# Surrogate-model predictions for possibly hypothetical materials

1. La2RhAgGa in #11: ML-DFT (r2SCAN) free-carrier plasma frequency 2.77 eV
2. SmNi2P2 in #139: ML-DFT (r2SCAN) free-carrier plasma frequency 4.39 eV
3. CoAgGa6 in #139: ML-DFT (r2SCAN) free-carrier plasma frequency 5.32 eV
4. Ag3BiTe4 in I-42m: ML-DFT (r2SCAN) free-carrier plasma frequency 2.38 eV
5. TiZn6Ru2 in #59: ML-DFT (r2SCAN) free-carrier plasma frequency 3.29 eV
6. TiMn2Pt3 in Cmmm: ML-DFT (r2SCAN) free-carrier plasma frequency 3.20 eV
7. Ti6Si2B in #216: ML-DFT (r2SCAN) free-carrier plasma frequency 1.94 eV
8. Ta4AlCrFeAu in #166: ML-DFT (r2SCAN) free-carrier plasma frequency 2.65 eV
9. GdCd2Sn in #123: ML-DFT (r2SCAN) free-carrier plasma frequency 4.76 eV
10. Ti3Sn5As2 in Cmmm: ML-r²SCAN+rVV10 free-carrier plasma frequency 3.25 eV
11. Sc2Pt3Sn in #164: ML-DFT (r2SCAN) free-carrier plasma frequency 4.04 eV
12. CuMnAsS4 in Imma: ML-DFT (r2SCAN) free-carrier plasma frequency 2.14 eV